Surrogate-model predictions

Au(001) on TiSi2(001) (C54 structure)
functional: estimated r2SCAN+rVV10
remark: this method has passed no lab check, and failed one on pairs that react
separation work: 2.7 J m⁻²

cubic hafnium oxide (110) with a tetragonal tungsten disilicide (001) overlayer
functional: estimated r2SCAN+rVV10
remark: this method failed a lab check: work of separation
ideal work of separation (W_sep): 1.8 J m⁻²

MAX-phase V2GaC (0001) with a rhombohedral B13C2 (0001) overlayer
functional: estimated r2SCAN+rVV10
ideal work of separation (W_sep): 5.5 J m⁻²

cubic cobalt disilicide (111) with a trigonal tantalum hemicarbide (10-10) overlayer
functional: estimated r2SCAN+rVV10
ideal work of separation (W_sep): 4.7 J m⁻²

δ-Ni2Si (001) with a cubic cobalt disilicide (111) overlayer
functional: estimated r2SCAN+rVV10
ideal work of separation (W_sep): 3.2 J m⁻²

rhombohedral antimony telluride (0001) with a tetragonal CoGa3 (111) overlayer
functional: estimated r2SCAN+rVV10
remark: this method failed a lab check: work of separation
ideal work of separation (W_sep): 0.7 J m⁻²

TiAl(101) on NiSi(210) (MnP structure)
functional: estimated r2SCAN+rVV10
remark: this method has passed no lab check, and failed one on pairs that react
separation work: 3.3 J m⁻²

cubic calcium (111) with a tetragonal niobium phosphide (001) overlayer
functional: estimated r2SCAN+rVV10
ideal work of separation (W_sep): 2.3 J m⁻²